At the ML-r2SCAN+rVV10 level, a film of hexagonal YSi2(10-11) on trigonal TiSe2(0001) shows a minimum interfacial distance of 2.60 angstrom.
According to ML-r2SCAN+rVV10, a film of hexagonal MgTe(10-10) on cubic Nb3Sn(100) has a minimum interfacial distance of 2.78 angstrom.
According to ML-r2SCAN+rVV10, a film of tetragonal Hf3Ge(100) on orthorhombic CsS(010), fit 2 has a minimum interfacial distance of 2.41 angstrom.
At the ML-r2SCAN+rVV10 level, a film of tetragonal LaCuOS(101) on t-HfO2(101) shows a minimum interfacial distance of 2.01 angstrom.
At the ML-r2SCAN+rVV10 level, a film of triclinic In4Sn3O12(001) on tetragonal BaTiO3(100), fit 2 shows a minimum interfacial distance of 1.86 angstrom.
According to ML-r2SCAN+rVV10, a film of bct In(101) on face-centered cubic Pd(100) has a minimum interfacial distance of 2.62 angstrom.
According to ML-r2SCAN+rVV10, Cmcm NiB(110) on Pa-3 PtP2(100) has a minimum interfacial distance of 2.03 angstrom.
According to ML-r2SCAN+rVV10, R-3m PtCoO2(0001) on C2/m MgMoO4(110) has a minimum interfacial distance of 2.02 angstrom.
At the ML-r2SCAN+rVV10 level, a film of tetragonal Hf3Ge(110) on monoclinic ScAl3N4(010) [wurtzite (11-20)] shows a minimum interfacial distance of 2.03 angstrom.
According to ML-r2SCAN+rVV10, a film of face-centered cubic Al(100) on tetragonal TeO2(100), fit 2 has a minimum interfacial distance of 1.70 angstrom.
According to ML-r2SCAN+rVV10, a film of orthorhombic AlO2H(100) on cubic C(111), fit 2 has a minimum interfacial distance of 1.41 angstrom.
At the ML-r2SCAN+rVV10 level, Cmm2 V2MoO8(010) on Fd-3m Si(100), fit 2 shows a minimum interfacial distance of 1.66 angstrom.
At the ML-r2SCAN+rVV10 level, a film of tetragonal HfH2(101) on tetragonal TiAlN2(110) [rock salt (100)], fit 3 shows a minimum interfacial distance of 1.85 angstrom.
At the ML-r2SCAN+rVV10 level, a film of cuprite Cu2O(110) on cubic Pd3Sn(100) shows a minimum interfacial distance of 2.25 angstrom.
At the ML-r2SCAN+rVV10 level, P63mc CdSe(10-10) on P42/n Zr3Ge(100) shows a minimum interfacial distance of 2.64 angstrom.
According to ML-r2SCAN+rVV10, a film of tetragonal HgCdTe2(001) [zincblende (100)] on cubic SrO(100) has a minimum interfacial distance of 2.24 angstrom.